# Approximate values from a learned model for known or invented materials (not first-principles results)

Ba3Sr3Sb2N2 in P63/mmc was studied in ML-DFT-r2SCAN, where its static dielectric constant equals 33.2.